Estimated by a model fitted to DFT

* Pa-3 PtAs2(100) on Fm-3m NaCl(100): ML-estimated r2SCAN+rVV10 W_sep 0.2 J m⁻²
* ScPt(110) (Pm-3m)/Dy2O2Te(103) (I4/mmm): ML-estimated r2SCAN+rVV10 (remark: this method failed a lab check: work of separation) W_sep 1.5 J m⁻²
* SrHg(100) (Pm-3m)/Sb2S3(100) (Pnma): ML-estimated r2SCAN+rVV10 (remark: this method failed a lab check: work of separation) W_sep 1.9 J m⁻²
* PrScO3(100) (Pnma)/Sr2Sn(001) (Pnma): ML-estimated r2SCAN+rVV10 W_sep 1.1 J m⁻²
* Ba3TiS5(001) (I4/mcm)/Ca4Al6O13(100) (I-43m): ML-estimated r2SCAN+rVV10 W_sep 1.3 J m⁻²
* Fm-3m ZrC(100) on I4/mmm Gd2BiO2(103): ML-estimated r2SCAN+rVV10 W_sep 1.6 J m⁻²
* Pd13Te3(111) (Fd-3m)/Sb(0001) (R-3m): ML-estimated r2SCAN+rVV10 W_sep 1.9 J m⁻²
* I4/mcm Ta5Si3(101) on P21/c MoO2(010): ML-estimated r2SCAN+rVV10 W_sep 2.7 J m⁻²